| Crystal | Symmetry | System | Method | Result |
|---|---|---|---|---|
| ZnCr16In3B6Pt4C2 | Cmmm | - | ML-r2SCAN | elastic constant (C13) 93 GPa |
| Mg3Pt4Al | I4/mmm | - | ML-r2SCAN | reflectance (633 nm) 60.9 % |
| SnS2 | P63/mmc | (0001) surface | ML-r²SCAN+rVV10 | estimated gap at face 1.60 eV |
| CaNa6I2Br6 | No. 225 | - | ML-r²SCAN+U+rVV10 shifted to the HSE06 gap | efficiency of an ideal solar cell 0.5 μm thick by direct absorption 0.0 % |
| ZnHgSeS | No. 160 | - | ML-r2SCAN | refractive index 2.86 |
| Y5As2O10I | No. 12 | - | ML-r²SCAN shifted to the HSE06 gap | birefringence at long wavelengths 0.087 |
| Be2Fe2Co9Si6Ni4 | Pn-3m | - | ML-r2SCAN | density 7.49 g/cm³ |
| Ni2Pd9RhTe2 | I-42m | - | ML-r2SCAN | size of the spin polarisation at Fermi level 32.4 % |
| W8Mo8Cu9O48 | No. 69 | - | ML-r²SCAN+U | volume 11.2 Å³/atom |
| Al6Cs2N2Te7 | No. 12 | - | ML-r²SCAN and r²SCAN+rVV10 | highest polar longitudinal frequency 783 cm-1 |
| (103) CaSr2O2F2 surface | No. 139 | - | ML-r2SCAN | estimated gap at face 2.67 eV |
| C9H5N3O | No. 2 | - | ML-r²SCAN + SOC | conduction spin splitting coefficient α 0.0000 eV Å |
| Na3Eu2B3O9 | No. 38 | - | ML-r2SCAN | distance to the next conduction band of its spin 0.01 eV |
| BiMn3Ca4O12 | No. 2 | - | ML-r²SCAN+U | elastic constant (C13) 115 GPa |
| (101) MoK2S4 surface | No. 62 | - | ML-r²SCAN+rVV10 | estimated gap at face 1.37 eV |
| CaZn2(AsO4)2 | P-1 | - | ML-r2SCAN | gap slope with pressure 29 meV/GPa |
| Cr2ZnP12 | No. 60 | - | ML-r2SCAN | hydrostatic bulk modulus 92 GPa |
| SnPt6Bi2As | No. 12 | - | ML-r2SCAN | reflectance (650 nm) 62.0 % |
| Ga9CuY2 | No. 123 | - | ML-r2SCAN | interband ε2 (1.25 eV) 58.6 |
| Br2TeSe2 | No. 109 | - | ML-r²SCAN+rVV10 and r²SCAN | largest harvesting figure 0.68 GPa |
| LaIr3Y2P4 | No. 115 | - | ML-r2SCAN | colour CIELAB (L*) 69.1 |
| Tc2La2P | No. 15 | - | ML-r2SCAN | bulk over shear modulus 3.11 |
| Pm-3m LaPd3(100) on Pbca HfO2(010) | - | - | ML-r²SCAN+rVV10 | interface dipole -0.26 eV |
| GaCu3 | No. 139 | - | ML-r2SCAN | volume 12.1 Å³/atom |